a film of bcc Ra(100) on palmierite-type Ba3V2O8(0001), coincidence cell 2 was studied in ML-r2SCAN+rVV10 (remark: this method failed a lab check), where its work of separation equals 0.63 J/m².

a film of hexagonal HfB2(10-11) on hexagonal GaN(10-10) was studied in ML-r2SCAN+rVV10 (remark: this method failed a lab check), where its work of separation equals 2.51 J/m².

a film of monoclinic HfS3(001) on tetragonal Cu2ZnSiTe4(001) was studied in ML-r2SCAN+rVV10 (remark: this method failed a lab check), where its work of separation equals 0.35 J/m².

Within ML-r2SCAN+rVV10, a film of cubic ZnFe2O4(100) on wolframite InNbO4(010) (remark: this method failed a lab check) is found to have a work of separation of 1.76 J/m².

a film of hexagonal Be(0001) on bcc W(100), coincidence cell 2 was studied in ML-r2SCAN+rVV10 (remark: this method failed a lab check), where its work of separation equals 4.56 J/m².

a film of hexagonal ZnO(11-20) on rhombohedral BiAlO3(11-20) was studied in ML-r2SCAN+rVV10 (remark: this method failed a lab check), where its work of separation equals 1.92 J/m².

Within ML-r2SCAN+rVV10, a film of monoclinic TiS3(001) on hexagonal CuAlO2(11-20), coincidence cell 2 (remark: this method failed a lab check) is found to have a work of separation of 0.52 J/m².

Within ML-r2SCAN+rVV10, a film of rhombohedral LiRhO2(0001) on tetragonal PdHg(110) (remark: this method failed a lab check) is found to have a work of separation of 0.92 J/m².

Fm-3m NaCl(100) on P-6m2 WC(10-10) was studied in ML-r2SCAN+rVV10 (remark: this method failed a lab check), where its work of separation equals 0.34 J/m².

Within ML-r2SCAN+rVV10, a film of TiO2(110) (P4_2/mnm) on cubic ScAuSn(110) (remark: this method failed a lab check) is found to have a work of separation of 1.52 J/m².

a film of tetragonal ZrO2(100) on hexagonal Ti2AlC(0001) was studied in ML-r2SCAN+rVV10 (remark: this method failed a lab check), where its work of separation equals 2.89 J/m².

Within ML-r2SCAN+rVV10, Imm2 Cu2SnTe3(010) on P-3m1 La2O3(01-11), fit 3 (remark: this method failed a lab check) is found to have a work of separation of 0.48 J/m².

a film of rhombohedral MgPSe3(0001) on cubic C(100) was studied in ML-r2SCAN+rVV10 (remark: this method failed a lab check), where its work of separation equals 0.48 J/m².

a film of tetragonal MoSi2(101) on trigonal CaCd2P2(0001) was studied in ML-r2SCAN+rVV10 (remark: this method failed a lab check), where its work of separation equals 1.26 J/m².

a film of hcp Os(10-10) on hexagonal InN(10-10) was studied in ML-r2SCAN+rVV10 (remark: this method failed a lab check), where its work of separation equals 3.05 J/m².

Within ML-r2SCAN+rVV10, a film of orthorhombic AlGaN2(010) [wurtzite (10-10)] on monoclinic As2Se3(010), coincidence cell 2 (remark: this method failed a lab check) is found to have a work of separation of 0.66 J/m².